compound & symmetry & case & theory & ionization energy [eV] \\
\hline
Na$_2$(CO$_2$)(C$_2$O$_4$) & C2/c & (22-1) surface plane, from the bulk band edges & ML-r2SCAN meta-GGA & 6.81 \\
CrTe$_7$O$_{16}$ & P1 & (011) surface plane, from the bulk band edges & ML-r2SCAN meta-GGA & 5.61 \\
Rb$_2$PaI$_6$ & Fm-3m & (111) surface plane, from the bulk band edges & ML-HSE06 hybrid DFT & 5.64 \\
Ba$_5$SiO$_4$Br$_6$ & C2/c & (12-1) surface plane, from the bulk band edges & ML-r²SCAN+rVV10 & 5.73 \\